Approximate values from a learned model for materials that may not exist (not simulated directly)

Calculations on a single Al ↔ Cs site swap in AlCsSSe (space group I212121) (charge: 0) with ML-r²SCAN yield a formation energy of a close antisite pair of 4.66 eV. Calculations on a single Ac ↔ Y site swap in yttrium actinium nitride (YAc3N4) (space group Cm) (charge: 0) with ML-r²SCAN yield a formation energy of a close antisite pair of -0.26 eV.